intermetallic IrAuIn(011) surface (Imma) | ML-RPBE | RPBE adsorption energy of H -0.4 eV